Q: What does ML-r2SCANh give for Rb2BiTi2TaO3F12 (space group Cc) (remark: without LO-TO splitting)?
A: The highest zone-center phonon frequency is 979 cm-1.

Q: What does ML-r2SCAN give for LiTlTcClF5 (space group P1) (remark: without LO-TO splitting)?
A: The highest zone-center phonon frequency is 632 cm-1.

Task: estimate the ML-r2SCAN result for MnCoNi2 intermetallic (space group P-62m) (remark: without LO-TO splitting).
Answer: highest zone-center phonon frequency 282 cm-1

Task: estimate the ML-r2SCAN result for YF3 (space group P-3c1) (remark: without LO-TO splitting).
Answer: highest zone-center phonon frequency 480 cm-1

Task: estimate the ML-r2SCAN+rVV10 result for strontium bismuth silver selenide (SrBiAgSe3) (space group Pnma) (remark: without LO-TO splitting).
Answer: highest zone-center phonon frequency 177 cm-1

Task: estimate the ML-r2SCANh result for Cu2ZnGeS4 (CZGS) (space group I-42m) (remark: without LO-TO splitting).
Answer: highest zone-center phonon frequency 387 cm-1

Q: What does ML-r2SCAN give for Na2WPo4O12 (space group C2/c) (remark: without LO-TO splitting)?
A: The highest zone-center phonon frequency is 818 cm-1.

Task: estimate the ML-r2SCAN result for sodium platinum selenide (Na8PtSe6) (space group R-3) (remark: without LO-TO splitting).
Answer: highest zone-center phonon frequency 231 cm-1

Q: What does ML-r2SCAN0 give for PbBi6O4(PO4)4 (space group P-1) (remark: without LO-TO splitting)?
A: The highest zone-center phonon frequency is 1113 cm-1.

Q: What does ML-r2SCAN+U give for ZnNiO2 (space group R-3m) (remark: without LO-TO splitting)?
A: The highest zone-center phonon frequency is 514 cm-1.

Q: What does ML-r2SCAN give for zirconium iridium arsenide (Zr5IrAs3) (space group P6_3/mcm) (remark: without LO-TO splitting)?
A: The highest zone-center phonon frequency is 265 cm-1.

Task: estimate the ML-HSE06 result for cobalt titanium selenide (CoTi3Se7) (space group Cc) (remark: without LO-TO splitting).
Answer: highest zone-center phonon frequency 317 cm-1

Q: What does ML-r2SCAN give for zinc manganese selenide (Zn4MnSe5) (space group R3m) (remark: without LO-TO splitting)?
A: The highest zone-center phonon frequency is 245 cm-1.

Task: estimate the ML-r2SCAN result for rubidium lead titanium oxide (Rb2Pb2Ti2O7) (space group P-3m1) (remark: without LO-TO splitting).
Answer: highest zone-center phonon frequency 894 cm-1

Task: estimate the ML-r2SCANh result for LuPO4 (lutetium orthophosphate) (space group I4_1/amd) (remark: without LO-TO splitting).
Answer: highest zone-center phonon frequency 1085 cm-1

Q: What does ML-r2SCAN give for LaCuC2 (space group Amm2) (remark: without LO-TO splitting)?
A: The highest zone-center phonon frequency is 1576 cm-1.

Q: What does ML-r2SCAN+rVV10 give for AuInTeS (space group Cc) (remark: without LO-TO splitting)?
A: The highest zone-center phonon frequency is 324 cm-1.

Task: estimate the ML-r2SCAN result for gadolinium manganese iron oxide (Gd16Mn7Fe7O48) (space group P-1) (remark: without LO-TO splitting).
Answer: highest zone-center phonon frequency 690 cm-1

Task: estimate the ML-r2SCAN result for lithium scandium titanium oxide (LiScTi2O6) (space group R3) (remark: without LO-TO splitting).
Answer: highest zone-center phonon frequency 748 cm-1

Q: What does ML-r2SCAN give for LaInO2Se (space group P2_1/m) (remark: without LO-TO splitting)?
A: The highest zone-center phonon frequency is 534 cm-1.

Q: What does ML-r2SCAN give for Ho3ZrGa7O17 (space group P312) (remark: without LO-TO splitting)?
A: The highest zone-center phonon frequency is 765 cm-1.

Task: estimate the ML-r2SCAN result for Au2GeMoO6 (space group P-4) (remark: without LO-TO splitting).
Answer: highest zone-center phonon frequency 897 cm-1

Q: What does ML-r2SCANh give for Cs2NaAs3O9 (space group R3) (remark: without LO-TO splitting)?
A: The highest zone-center phonon frequency is 954 cm-1.

Task: estimate the ML-r2SCAN result for H8C6IN3O2 (space group P-1) (remark: without LO-TO splitting).
Answer: highest zone-center phonon frequency 3431 cm-1